Within ML-r²SCAN with spin–orbit coupling, monoclinic TaSnSbF12 (space group C2/c) is found to have a conduction band spin-splitting energy of 0.0 meV.
orthorhombic Fe5Sb2O2 (space group Ima2) was studied in ML-r²SCAN with spin–orbit coupling, where its conduction band spin-splitting energy equals 1.6 meV.
Within ML-r²SCAN with spin–orbit coupling, SrInF5 (space group P212121) is found to have a conduction band spin-splitting energy of 0.0 meV.
Within ML-r²SCAN with spin–orbit coupling, triclinic C14H16N10O8S2 (space group P-1) is found to have a conduction band spin-splitting energy of 0.0 meV.
Within ML-r²SCAN with spin–orbit coupling, Li4B3H12NCl4 (space group P21/m) is found to have a conduction band spin-splitting energy of 0.0 meV.
monoclinic SrCuTaS4 (space group P21/m) was studied in ML-r²SCAN with spin–orbit coupling, where its conduction band spin-splitting energy equals 0.0 meV.
Within ML-r²SCAN with spin–orbit coupling, triclinic C8H15F3Se (space group P-1) is found to have a conduction band spin-splitting energy of 0.0 meV.
Within ML-r²SCAN with spin–orbit coupling, orthorhombic CsLiThO3 (space group Cmcm) is found to have a conduction band spin-splitting energy of 0.0 meV.
tetragonal BaSn3Te4 (space group P4/mmm) was studied in ML-r²SCAN with spin–orbit coupling, where its conduction band spin-splitting energy equals 0.0 meV.
tetragonal K2TlVS4 (space group I-42m) was studied in ML-r²SCAN with spin–orbit coupling, where its conduction band spin-splitting energy equals 0.1 meV.
triclinic C18H14FPO3Se (space group P-1) was studied in ML-r²SCAN with spin–orbit coupling, where its conduction band spin-splitting energy equals 0.0 meV.
Within ML-r²SCAN with spin–orbit coupling, rhombohedral Mg4GeSi (space group R-3m) is found to have a conduction band spin-splitting energy of 0.0 meV.
Within ML-r²SCAN with spin–orbit coupling, monoclinic NaVCl6 (space group C2/m) is found to have a conduction band spin-splitting energy of 0.0 meV.
Within ML-r²SCAN with spin–orbit coupling, Cs3Cd2Br2Cl5 (space group I4/mmm) is found to have a conduction band spin-splitting energy of 0.0 meV.
Within ML-r²SCAN with spin–orbit coupling, monoclinic CsLaGeOSe2 (space group C2/m) is found to have a conduction band spin-splitting energy of 0.0 meV.
Within ML-r²SCAN with spin–orbit coupling, hexagonal LiV2AgS6 (space group P63/m) is found to have a conduction band spin-splitting energy of 0.0 meV.